These calculated values have been blurred a little, so none is exact

formula & symmetry & case & theory & remark & result \\
\hline
diamond cubic Si & - & Se on Si's site next to Te on Si's site & approximate HSE06 & - & transition level above valence band (+2/+1) 0.79 eV \\
bulk 2H-MoS2 & - & C on S's site next to Ti on Mo's site & approximate HSE06 & - & location of ε(0/-1) above the valence band edge -0.2 eV \\
4H-SiC & P63mc & C-on-Si substitution and the F-on-C substitution on neighbouring sites & approximate HSE06 & - & transition level above valence band (-1/-3) 3.27 eV \\
monoclinic HfO2 & P21/c & interstitial H and an extra F atom between lattice sites on neighbouring sites & approximate HSE06 & F_i–H_i can rearrange into a lower defect & transition level above valence band (0/-2) 4.55 eV \\
wurtzite GaN & - & Li on Ga's site next to interstitial Li & approximate HSE06 & - & location of ε(0/-1) above the valence band edge 0.38 eV \\
α-Al2O3 & - & Cl on O's site next to Ge on Al's site & approximate HSE06 & - & energy of the -1/-2 transition above the valence band top 7.05 eV \\
zinc-blende GaAs & - & first-neighbour pair formed by the Mg-on-Ga substitution and one Ga atom in place of a host As atom & approximate HSE06 & - & transition level above valence band (+3/0) 0.45 eV \\